# Properties predicted by machine learning for real and hypothetical materials (not first-principles results)

[ML-r2SCAN with hybrid band edges] a-Ga0.8Be0.2O1.4/single-layer MoS2 interface (remark: a learned potential made the glass; this method failed a lab check): electron barrier height = 0.64 eV
[ML-r2SCAN with hybrid band edges] a-La0.9Be0.1O1.45/Ga2AsP interface (remark: a learned potential made the glass; this method failed a lab check): electron barrier height = 1.59 eV
[ML-r2SCAN with hybrid band edges] a-Nb0.7Gd0.3O2.2/4H-SiC interface (remark: a learned potential made the glass; this method failed a lab check): electron barrier height = -0.29 eV
[ML-r2SCAN with hybrid band edges] a-Si0.7Hf0.3O2/GaN interface (remark: a learned potential made the glass; this method failed a lab check): electron barrier height = 3.46 eV
[ML-r2SCAN with hybrid band edges] amorphous Al0.6P0.4O1.9 on 4H-SiC (remark: a learned potential made the glass; this method failed a lab check): electron barrier height = 2.56 eV
[ML-r2SCAN with hybrid band edges] a-B0.5P0.5O1.45N0.36/single-layer WSe2 interface (remark: a learned potential made the glass; this method failed a lab check): electron barrier height = 2.43 eV
[ML-r2SCAN with hybrid band edges] amorphous Zr0.9Er0.1O1.95 on 4H-SiC (remark: a learned potential made the glass; this method failed a lab check; 4f levels left out): electron barrier height = 0.29 eV
[ML-r2SCAN with hybrid band edges] a-Sr0.7Ga0.3O1.15/GaN interface (remark: a learned potential made the glass; this method failed a lab check): electron barrier height = 1.24 eV
[ML-r2SCAN with hybrid band edges] amorphous Ca0.8Sc0.2O1.1 on GaN (remark: a learned potential made the glass; this method failed a lab check): electron barrier height = 1.24 eV
[ML-r2SCAN with hybrid band edges] a-Al0.5Ti0.5O1.07N0.46/single-layer MoS2 interface (remark: a learned potential made the glass; this method failed a lab check): electron barrier height = 0.84 eV
[ML-r2SCAN with hybrid band edges] a-SiO1.45N0.36/InGaAs2 interface (remark: a learned potential made the glass; this method failed a lab check): electron barrier height = 4.27 eV
[ML-r2SCAN with hybrid band edges] a-Be0.7Y0.3O1.15/single-layer WSe2 interface (remark: a learned potential made the glass; this method failed a lab check): electron barrier height = 2.89 eV